- tetragonal GaCuPt$_2$La (I$\bar{4}$m2): ML-r²SCAN reflectance at 633 nm 52.3 %